Approximate values from a learned model for real and hypothetical materials.

Rh2N(10-17) surface [R-3m] by ML-DFT (r2SCAN) -> work function 4.9 eV
MgH2P2O7 [C2/c], interstitial H, in the growth regime where the defect forms most readily by ML-r2SCAN with HSE06 band edges (remark: further charges may be stable) -> formation energy with Fermi level in mid gap 1.6 eV
monolayer ZrS3 on ZrSiTe by ML-r2SCAN+rVV10 with HSE06 band edges (remark: this method failed a lab check) -> electron barrier 0.3 eV
NaAlGe [P4/nmm], single Al ↔ Na site swap, charge: 0 by ML-DFT (r2SCAN) -> energy to exchange two nearby atoms 2.3 eV
ZnSiSb2(010) surface [Pca21] by ML-DFT (r2SCAN) -> ionization energy 4.6 eV
RbOH·4H2O [P21/c], (101) surface, from the bulk band edges by ML-hybrid DFT (HSE06) -> ionization energy 7.1 eV
Pb3V2O8(13-1) surface [C2], from the bulk band edges by ML-hybrid DFT (HSE06) -> ionization energy 7.1 eV
Rh13Pt3 [Amm2], neutral Rh vacancy, Rh-rich by ML-DFT (r2SCAN) -> formation energy 1.3 eV
TaCuPt2 [Pmmn], (001) surface by ML-RPBE -> adsorption energy of H by RPBE -0.3 eV
amorphous Mo85Hf12Zr3 oxide by ML-r2SCAN with HSE06's shift (remark: a learned potential made the glass; this method failed a lab check) -> estimated Tauc gap 4.0 eV
tetragonal ZnF2(100) deposited on rhombohedral BaGeF6(11-20) by ML-r2SCAN+rVV10 (remark: this method failed a lab check) -> work of separation 0.5 J/m²
F-43m ZnTe(110) on Fm-3m LaN(100) by ML-r2SCAN+rVV10 with HSE06 band edges -> valence offset (film less substrate) 0.0 eV
Sr2Sb4SiS10 [P42/mbc] by ML-r2SCAN+rVV10 -> estimated band gap 1.5 eV
Co33Sb8Te14S [P3m1], neutral Co vacancy, Co-rich by ML-DFT (r2SCAN) -> formation energy -0.3 eV
glassy In0.54Al0.24Si0.22O1.61 by ML-r2SCAN+rVV10 (remark: a learned potential made the glass) -> density 5.1 g/cm³
MgIn3Ga2CuTe7 [P-1] by ML-r2SCAN+rVV10 -> estimated band gap 0.3 eV
glassy silicon aluminum oxynitride (Si0.64Al0.36O0.91N0.607) by ML-DFT (r2SCAN) (remark: a learned potential made the glass) -> formation energy -2.2 eV/atom
MgZnSe2 [P-4m2] by ML-r2SCAN and r2SCAN+rVV10 -> static dielectric constant 8
glassy La0.43Ga0.34W0.23O1.84 by ML-DFT (r2SCAN) (remark: a learned potential made the glass) -> static dielectric constant 17
orthorhombic PtO2(100) deposited on cubic Mg3NF3(100) by ML-r2SCAN+rVV10 (remark: this method failed a lab check) -> work of separation 1.9 J/m²
glassy Te0.51Si0.4Sn0.09 by ML-r2SCAN+rVV10 (remark: a learned potential made the glass) -> formation energy 0.0 eV/atom
film of fcc Pd(111) on rock-salt MgO(100), fit 2 by ML-r2SCAN+rVV10 with HSE06 band edges (remark: this method failed a lab check) -> electron barrier 4.1 eV
BiNi2VO6 [P-1] by ML-DFT (r2SCAN) -> shear modulus 47 GPa
monoclinic V2O5(001) deposited on orthorhombic GeAsSe(001) by ML-r2SCAN+rVV10 (remark: this method failed a lab check) -> work of separation 0.2 J/m²
LiMnFeO4 [Imma] by ML-DFT (r2SCAN) -> formation energy -2.0 eV per atom
AuGa2/AlGaN2(000-1) interface by ML-DFT (r2SCAN) -> interface energy 1.6 J/m²
film of cubic YPt3(111) on rhombohedral Sb2Te3(0001) by ML-r2SCAN+rVV10 with HSE06 band edges (remark: this method failed a lab check) -> electron barrier -0.1 eV
hexagonal TaB2(10-12) deposited on cubic Cu3TaS4(110) by ML-r2SCAN+rVV10 (remark: this method failed a lab check) -> work of separation 2.1 J/m²
Zr3NbN4 [Pm-3m] by ML-hybrid DFT (HSE06) -> estimated band gap 0.0 eV
Rh [I4/mmm], dilute Ru solute by ML-DFT (r2SCAN) -> heat of solution from its element 0.2 eV
Mo on O-terminated diamond(110) by ML-r2SCAN with HSE06 band edges (remark: this method failed a lab check) -> electron barrier 3.3 eV
Rb2MoOCl5(110) surface [I4mm], from the bulk band edges by ML-r2SCAN+U -> ionization energy 6.6 eV